# Predictions of a model fitted to DFT for possibly hypothetical materials

[ML-PBEsol] rhombohedral Cr2IrLa4Si3HCl (R3m): bulk modulus = 74 GPa
[ML-r2SCAN] Pd3Sr on a-ZrO2 (remark: a learned potential made the glass; this method failed a lab check): eWF = 4.06 eV
[ML-r2SCAN] rhombohedral Ag5Li3S4(10-11) surface (R-3m): ionization energy = 4.85 eV
[ML-r2SCAN] orthorhombic In2Mg3Sc3 (Pmmm): estimated energy gap = 0.00 eV